Surrogate-model predictions for known or invented materials:

Q: What does ML-r2SCAN+rVV10 with HSE06 band edges give for monolayer WS2 on a Sc(10-10) electrode (remark: this method failed a lab check)?
A: The barrier height Φ_Bn is 0.75 eV.

Task: estimate the ML-r2SCAN+rVV10 with HSE06 band edges result for monolayer MoSi2N4 on an Os(0001) electrode (remark: this method failed a lab check).
Answer: barrier height Φ_Bn 0.99 eV

Q: What does ML-r2SCAN+rVV10 with HSE06 band edges give for monolayer HfS2 on a Bi(01-12) electrode (remark: this method failed a lab check)?
A: The barrier height Φ_Bn is 0.26 eV.

Q: What does ML-r2SCAN+rVV10 with HSE06 band edges give for monolayer phosphorene on a Ru(10-11) electrode (remark: this method failed a lab check)?
A: The barrier height Φ_Bn is 0.55 eV.

Q: What does ML-r2SCAN+rVV10 with HSE06 band edges give for monolayer MoSSe (Se side down) on a VSe2 electrode (remark: this method failed a lab check)?
A: The barrier height Φ_Bn is 1.45 eV.

Task: estimate the ML-r2SCAN+rVV10 with HSE06 band edges result for monolayer MoSe2 on an AuAl2(111) electrode (remark: this method failed a lab check).
Answer: barrier height Φ_Bn 0.64 eV

Task: estimate the ML-r2SCAN+rVV10 with HSE06 band edges result for monolayer PdSe2 on a ZrSiTe electrode (remark: this method failed a lab check).
Answer: barrier height Φ_Bn 1.24 eV

Q: What does ML-r2SCAN+rVV10 with HSE06 band edges give for monolayer SnSe on a Mo(100) electrode (remark: this method failed a lab check)?
A: The barrier height Φ_Bn is 0.64 eV.

Task: estimate the ML-r2SCAN+rVV10 with HSE06 band edges result for monolayer PdS2 on a NiAl(110) electrode (remark: this method failed a lab check).
Answer: barrier height Φ_Bn 0.77 eV

Q: What does ML-r2SCAN+rVV10 with HSE06 band edges give for monolayer ZrNCl on an Ag(111) electrode (remark: this method failed a lab check)?
A: The barrier height Φ_Bn is 0.12 eV.

Task: estimate the ML-r2SCAN+rVV10 with HSE06 band edges result for monolayer antimonene on MoSi2(110) (remark: this method failed a lab check).
Answer: barrier height Φ_Bn 0.72 eV

Q: What does ML-r2SCAN+rVV10 with HSE06 band edges give for monolayer PtSe2 on NiTe2 (remark: this method failed a lab check)?
A: The barrier height Φ_Bn is 0.68 eV.

Q: What does ML-r2SCAN+rVV10 with HSE06 band edges give for monolayer ZrS2 on a NbN(100) electrode (remark: this method failed a lab check)?
A: The barrier height Φ_Bn is 0.33 eV.

Task: estimate the ML-r2SCAN+rVV10 with HSE06 band edges result for monolayer WS2 on a TiS2 electrode (remark: this method failed a lab check).
Answer: barrier height Φ_Bn 1.90 eV

Task: estimate the ML-r2SCAN+rVV10 with HSE06 band edges result for monolayer h-BN on a Nb2CS2 electrode (remark: this method failed a lab check).
Answer: barrier height Φ_Bn 3.98 eV

Q: What does ML-r2SCAN+rVV10 with HSE06 band edges give for monolayer PtTe2 on a Mg(0001) electrode (remark: this method failed a lab check)?
A: The barrier height Φ_Bn is 0.85 eV.

Task: estimate the ML-r2SCAN+rVV10 with HSE06 band edges result for monolayer PtTe2 on an Au(100) electrode (remark: this method failed a lab check).
Answer: barrier height Φ_Bn 0.79 eV

Task: estimate the ML-r2SCAN+rVV10 with HSE06 band edges result for monolayer ZrS3 on a ZrSiS electrode (remark: this method failed a lab check).
Answer: barrier height Φ_Bn 0.24 eV

Task: estimate the ML-r2SCAN+rVV10 with HSE06 band edges result for monolayer SnO on a Hf(0001) electrode (remark: this method failed a lab check).
Answer: barrier height Φ_Bn 1.60 eV

Q: What does ML-r2SCAN+rVV10 with HSE06 band edges give for monolayer MoSe2 on Pd(111) (remark: this method failed a lab check)?
A: The barrier height Φ_Bn is 1.01 eV.

Task: estimate the ML-r2SCAN+rVV10 with HSE06 band edges result for monolayer PtTe2 on a CuZn(110) electrode (remark: this method failed a lab check).
Answer: barrier height Φ_Bn 0.75 eV

Q: What does ML-r2SCAN+rVV10 with HSE06 band edges give for monolayer GaSe on a HfSiS electrode (remark: this method failed a lab check)?
A: The barrier height Φ_Bn is 1.40 eV.

Task: estimate the ML-r2SCAN+rVV10 with HSE06 band edges result for monolayer ZrS3 on a Tl(10-10) electrode (remark: this method failed a lab check).
Answer: barrier height Φ_Bn 0.05 eV

Task: estimate the ML-r2SCAN+rVV10 with HSE06 band edges result for monolayer BiOI on a TiS2 electrode (remark: this method failed a lab check).
Answer: barrier height Φ_Bn 1.06 eV

Task: estimate the ML-r2SCAN+rVV10 with HSE06 band edges result for monolayer SnSe2 on TaC(100) (remark: this method failed a lab check).
Answer: barrier height Φ_Bn 0.02 eV

Task: estimate the ML-r2SCAN+rVV10 with HSE06 band edges result for monolayer ZrSe2 on W(110) (remark: this method failed a lab check).
Answer: barrier height Φ_Bn 0.37 eV

Task: estimate the ML-r2SCAN+rVV10 with HSE06 band edges result for monolayer WSSe (Se side down) on Al(100) (remark: this method failed a lab check).
Answer: barrier height Φ_Bn 1.07 eV

Task: estimate the ML-r2SCAN+rVV10 with HSE06 band edges result for monolayer HfS2 on a Zn(0001) electrode (remark: this method failed a lab check).
Answer: barrier height Φ_Bn 0.27 eV

Q: What does ML-r2SCAN+rVV10 with HSE06 band edges give for monolayer SnSe2 on a Pt3Sn(111) electrode (remark: this method failed a lab check)?
A: The barrier height Φ_Bn is 0.01 eV.

Q: What does ML-r2SCAN+rVV10 with HSE06 band edges give for monolayer BiOBr on a PdBi2 electrode (remark: this method failed a lab check)?
A: The barrier height Φ_Bn is -0.44 eV.

Q: What does ML-r2SCAN+rVV10 with HSE06 band edges give for monolayer α-In2Se3 (tetrahedral In down) on Cu(100) (remark: this method failed a lab check)?
A: The barrier height Φ_Bn is 0.21 eV.

Q: What does ML-r2SCAN+rVV10 with HSE06 band edges give for monolayer SnO on an Au(110) electrode (remark: this method failed a lab check)?
A: The barrier height Φ_Bn is 1.60 eV.